# ML estimates for possibly hypothetical materials (not simulated directly)

Task: estimate the ML model of a dielectric-dependent hybrid + spin-orbit coupling result for SrHf0.75Zr0.25O3/Sr0.5Pb0.5Hf0.25Ti0.75O3 (substrate: SrTiO3(001)) (remark: this method failed a lab check).
Answer: conduction band lineup (Sr0.5Pb0.5Hf0.25Ti0.75O3 measured from SrZr0.25Hf0.75O3) -2.14 eV

Q: What does an ML model of a dielectric-dependent hybrid + spin-orbit coupling give for NaSbO3/Ba0.5Ca0.5ZrO3 on Ba0.5Pb0.5HfO3(001) (remark: this method failed a lab check)?
A: The conduction band lineup (Ba0.5Ca0.5ZrO3 measured from NaSbO3) is 3.11 eV.

Task: estimate the ML model of a dielectric-dependent hybrid + spin-orbit coupling result for β-Al0.25In0.25Ga1.5O3/β-Ga0.5Al1.5O3 (substrate: β-Ga2O3(−201)) (remark: this method failed a lab check).
Answer: conduction band lineup (β-Al1.5Ga0.5O3 measured from β-Al0.25In0.25Ga1.5O3) 1.08 eV

Task: estimate the ML model of a dielectric-dependent hybrid + spin-orbit coupling result for KTaO3/PbTi0.5Hf0.5O3 (substrate: SrTiO3(001)) (remark: this method failed a lab check).
Answer: conduction band lineup (PbHf0.5Ti0.5O3 measured from KTaO3) 0.46 eV

Task: estimate the ML model of a dielectric-dependent hybrid + spin-orbit coupling result for Ba0.5Pb0.5Hf0.25Ti0.75O3/SrSnO3 (substrate: NaNbO3(001)) (remark: this method failed a lab check).
Answer: conduction band lineup (SrSnO3 measured from Ba0.5Pb0.5Hf0.25Ti0.75O3) 0.60 eV

Task: estimate the ML model of a dielectric-dependent hybrid + spin-orbit coupling result for AgNbO3/BaSnO3 (substrate: BaTiO3(001)) (remark: this method failed a lab check).
Answer: conduction band lineup (BaSnO3 measured from AgNbO3) 0.05 eV

Task: estimate the ML model of a dielectric-dependent hybrid + spin-orbit coupling result for NaSbO3/BiGa0.25Al0.75O3 (substrate: SrTiO3(001)) (remark: this method failed a lab check).
Answer: conduction band lineup (BiAl0.75Ga0.25O3 measured from NaSbO3) 1.00 eV

Task: estimate the ML model of a dielectric-dependent hybrid + spin-orbit coupling result for β-Ga1.5In0.5O3/β-Ga1.75Al0.25O3 (substrate: β-Ga2O3(−201)) (remark: this method failed a lab check).
Answer: conduction band lineup (β-Al0.25Ga1.75O3 measured from β-In0.5Ga1.5O3) 0.35 eV

Task: estimate the ML model of a dielectric-dependent hybrid + spin-orbit coupling result for Sr0.5Ba0.5TiO3/SrTi0.75Zr0.25O3 (substrate: Ba0.5Pb0.5TiO3(001)) (remark: this method failed a lab check).
Answer: conduction band lineup (SrZr0.25Ti0.75O3 measured from Ba0.5Sr0.5TiO3) 0.09 eV

Q: What does an ML model of a dielectric-dependent hybrid + spin-orbit coupling give for SrHf0.5Ti0.5O3/SrSn0.5Ge0.5O3 on AgNb0.75Sb0.25O3(001) (remark: this method failed a lab check)?
A: The conduction band lineup (SrSn0.5Ge0.5O3 measured from SrHf0.5Ti0.5O3) is -1.42 eV.

Task: estimate the ML model of a dielectric-dependent hybrid + spin-orbit coupling result for NaSbO3/Pb0.5Ba0.5ZrO3 (substrate: LaAlO3(001)) (remark: this method failed a lab check).
Answer: conduction band lineup (Ba0.5Pb0.5ZrO3 measured from NaSbO3) 1.60 eV

Q: What does an ML model of a dielectric-dependent hybrid + spin-orbit coupling give for CaHfO3/Ba0.5Ca0.5SnO3 on SrGeO3(001) (remark: this method failed a lab check)?
A: The conduction band lineup (Ba0.5Ca0.5SnO3 measured from CaHfO3) is -2.46 eV.

Task: estimate the ML model of a dielectric-dependent hybrid + spin-orbit coupling result for KTaO3/Pb0.5Ba0.5TiO3 (substrate: NdScO3(001)) (remark: this method failed a lab check).
Answer: conduction band lineup (Ba0.5Pb0.5TiO3 measured from KTaO3) -0.30 eV

Task: estimate the ML model of a dielectric-dependent hybrid + spin-orbit coupling result for BiLu0.5Al0.5O3/KTaO3 (substrate: GdScO3(001)) (remark: this method failed a lab check).
Answer: conduction band lineup (KTaO3 measured from BiAl0.5Lu0.5O3) -0.28 eV

Task: estimate the ML model of a dielectric-dependent hybrid + spin-orbit coupling result for AgNb0.75Ta0.25O3/SrHfO3 (substrate: PbSn0.75Ti0.25O3(001)) (remark: this method failed a lab check).
Answer: conduction band lineup (SrHfO3 measured from AgTa0.25Nb0.75O3) 2.84 eV

Q: What does an ML model of a dielectric-dependent hybrid + spin-orbit coupling give for β-In0.5Ga1.5O3/β-Al0.5In0.5GaO3 on β-Ga2O3(010) (remark: this method failed a lab check)?
A: The conduction band lineup (β-Al0.5In0.5GaO3 measured from β-In0.5Ga1.5O3) is 0.39 eV.

Task: estimate the ML model of a dielectric-dependent hybrid + spin-orbit coupling result for Pb0.5Ca0.5HfO3/SrHf0.25Zr0.75O3 (substrate: BaHf0.25Ti0.75O3(001)) (remark: this method failed a lab check).
Answer: conduction band lineup (SrZr0.75Hf0.25O3 measured from Ca0.5Pb0.5HfO3) 0.11 eV

Q: What does an ML model of a dielectric-dependent hybrid + spin-orbit coupling give for Ag0.5K0.5NbO3/KTaO3 (substrate: LaYO3(001)) (remark: this method failed a lab check)?
A: The conduction band lineup (KTaO3 measured from K0.5Ag0.5NbO3) is 0.56 eV.

Task: estimate the ML model of a dielectric-dependent hybrid + spin-orbit coupling result for β-Al1.25In0.25Ga0.5O3/β-Al1.25Ga0.75O3 on β-Al0.25In0.25Ga1.5O3(001) (remark: this method failed a lab check).
Answer: conduction band lineup (β-Al1.25Ga0.75O3 measured from β-Al1.25In0.25Ga0.5O3) 0.38 eV

Task: estimate the ML model of a dielectric-dependent hybrid + spin-orbit coupling result for β-Al0.5In0.25Ga1.25O3/β-In0.5Al1.5O3 (substrate: β-Al0.5In0.5GaO3(001)) (remark: this method failed a lab check).
Answer: conduction band lineup (β-Al1.5In0.5O3 measured from β-Al0.5In0.25Ga1.25O3) 0.61 eV

Task: estimate the ML model of a dielectric-dependent hybrid + spin-orbit coupling result for KNbO3/SrZrO3 (substrate: SrTiO3(001)) (remark: this method failed a lab check).
Answer: conduction band lineup (SrZrO3 measured from KNbO3) 2.61 eV

Q: What does an ML model of a dielectric-dependent hybrid + spin-orbit coupling give for Pb0.5Sr0.5HfO3/Ag0.5K0.5NbO3 (substrate: LaGaO3(001)) (remark: this method failed a lab check)?
A: The conduction band lineup (K0.5Ag0.5NbO3 measured from Sr0.5Pb0.5HfO3) is -1.92 eV.

Task: estimate the ML model of a dielectric-dependent hybrid + spin-orbit coupling result for LaGaO3/SrHfO3 on NdScO3(001) (remark: this method failed a lab check).
Answer: conduction band lineup (SrHfO3 measured from LaGaO3) 0.47 eV

Task: estimate the ML model of a dielectric-dependent hybrid + spin-orbit coupling result for Pb0.5Ba0.5TiO3/KNbO3 (substrate: LaScO3(001)) (remark: this method failed a lab check).
Answer: conduction band lineup (KNbO3 measured from Ba0.5Pb0.5TiO3) -0.33 eV